* HfO₂(101) [P4₂/nmc]/GeO₂(101̄0) [P3₂21] heterointerface, coincidence cell 2: ML-r2SCAN+rVV10 with HSE06 band edges VBO (film relative to the substrate) 0.75 eV
* Fm-3m PbTe(100) on F-43m CuI(100), fit 2: ML-r2SCAN+rVV10 with HSE06 band edges VBO (film relative to the substrate) -0.10 eV
* BaS₃(001) [P4̄2₁m]/LaOCl(001) [P4/nmm] heterointerface, coincidence cell 2: ML-r2SCAN+rVV10 with HSE06 band edges VBO (film relative to the substrate) 1.41 eV
* P-3m1 BaMg2Sb2(0001) on Pna21 ZnSiN2(010): ML-r2SCAN+rVV10 with HSE06 band edges VBO (film relative to the substrate) 1.98 eV
* Li₂CeP₂(0001) [P3̄m1]/MoSe₂(0001) [P6₃/mmc] heterointerface: ML-r2SCAN+rVV10 with HSE06 band edges VBO (film relative to the substrate) 0.59 eV
* Fm-3m SrSe(100) on I41/a ZrGeO4(001): ML-r2SCAN+rVV10 with HSE06 band edges VBO (film relative to the substrate) 3.28 eV
* PrOCl(001) [P4/nmm]/Ga₂O₃(011̄2) [R3̄c] heterointerface: ML-r2SCAN+rVV10 with HSE06 band edges (remark: 4f levels left out) VBO (film relative to the substrate) -0.15 eV
* Cs₂HgO₂(110) [I4/mmm]/Ge(100) [Fd3̄m] heterointerface: ML-r2SCAN+rVV10 with HSE06 band edges VBO (film relative to the substrate) -2.65 eV